These calculated values have been blurred a little, so none is exact.

For the complex formed by Ta substituting for Hf and Al substituting for Hf in ferroelectric orthorhombic hafnium dioxide (remark: some electrons of Al_Hf–Ta_Hf(-3) may be the host's own), the approximate PBE0 E(2-/3-) - E_VBM is 5.7 eV.
The table lists the approximate hybrid DFT (HSE06) binding energy Eb for neutral pair from neutral constituents (energy released on pairing) for the complex formed by Ge substituting for Ga and Al substituting for Ga in β-gallia (C2/m) as about -0.2 eV.
With the approximate DFT (r2SCAN) functional, the activation energy of diffusion for V(Ti)-mediated Zn(Ti) diffusion in hcp titanium (P63/mmc) works out to about 3.27 eV.
At the approximate PBE0 level, the E(4+/2+) - E_VBM for the complex formed by Ca substituting for Zr and C substituting for O in baddeleyite (zirconium oxide) (remark: the host may rearrange around C_O–Ca_Zr(+2)) is 2.70 eV.
In this work, the n-SBH for P21/m Pt6Si5(001) on Pmc21 AlGaN2(010) [wurtzite (10-10)] (remark: this method failed a lab check: a barrier's change between two metals on one substrate) at the approximate r2SCAN+rVV10 with HSE06 band edges level is about 2.3 eV.
With approximate DFT (r2SCAN), the E(-/2-) - E_VBM for the complex formed by F substituting for O and B substituting for Be in alpha-beryllium monoxide (remark: B_Be–F_O can rearrange into a lower defect) is 6.99 eV.
The approximate hybrid DFT (HSE06) prediction for the E(-/3-) - E_VBM of B on Ge's site next to N on Ge's site in diamond-cubic Ge (Fd-3m) is 0.9 eV.
